Values estimated by a neural network for real and hypothetical materials:

* Fr4CdAs2 [R-3m], at 300 K: ML-r2SCAN+rVV10 isotopically pure lattice thermal conductivity 0.54 W/(m K)